Rough figures, taken from calculations and perturbed at random

Compound & System & Method & Binding energy for Sb_Si(+1) + O_i(0) → Sb_Si–O_i(+1) [eV] \\
\hline
zinc-blende SiGe & nearest-neighbour configuration of substitutional Sb on the Si site and an extra O atom between lattice sites, an ordered alloy & approximate HSE06 & -0.39 \\